These calculated values have been blurred a little, so none is exact

{"formula": "bulk 2H-WS2", "case": "complex of Nb replacing a W atom and O at a S site", "xc": "approximate HSE06", "binding energy, neutral complex from neutral partners [eV]": 0.09}
{"formula": "monoclinic ZrO2", "sg": "P21/c", "case": "nearest-neighbour configuration of the Si-on-Zr substitution and the Si_Zr substitutional defect", "xc": "approximate HSE06", "remark": "some electrons of Si_Zr–Si_Zr(-2) may be the host's own", "transition level above valence band (0/-2) [eV]": 4.58}
{"formula": "alpha-Al2O3", "sg": "R-3c", "case": "nearest-neighbour configuration of the Al monovacancy and the O vacancy", "xc": "approximate HSE06", "location of ε(+1/0) above the valence band edge [eV]": 1.26}
{"formula": "β-Ga2O3", "sg": "C2/m", "case": "Li on Ga's site", "xc": "approximate HSE06", "location of ε(+1/0) above the valence band edge [eV]": 1.23}
{"formula": "Y3Al5O12", "sg": "Ia-3d", "case": "Ni interstitial [+2], garnet, unpaired electrons: 2", "xc": "approximate r2SCAN", "activation energy for migration (in all three dimensions) [eV]": 0.71}
{"formula": "zinc-blende GaAs", "sg": "F-43m", "case": "Zn substituting for Ga next to the Mg-on-Ga substitution", "xc": "approximate HSE06", "remark": "Mg_Ga–Zn_Ga(-1) may not be converged", "(-1/-2) level measured from the valence band maximum [eV]": 0.41}
{"formula": "β-Si3N4", "sg": "P63/m", "case": "H interstitial paired with one Ge atom in place of a host Si atom at nearest-neighbour distance", "xc": "approximate HSE06", "remark": "some electrons of Ge_Si–H_i(-3) may be the host's own", "binding energy (positive if they attract) (Fermi level at the conduction band's bottom) [eV]": -0.79}
{"formula": "bulk 2H-WSe2", "case": "Mo on W's site next to N on Se's site", "xc": "approximate HSE06", "neutral-state association energy [eV]": -0.11}